Estimates for ideal, clean interfaces

We ran estimated r2SCAN+rVV10 on CuZn(110) on Ti2N(111) (anti-rutile structure) (remark: this method has passed no lab check, and failed one on pairs that react) and found that its work of separation is 2.6 J/m².